Surrogate-model predictions for possibly hypothetical materials

When orthorhombic Gd4Dy2Cu6NiO15 in Cmmm, orthorhombic is calculated with ML-r²SCAN, the compression modulus is 150 GPa.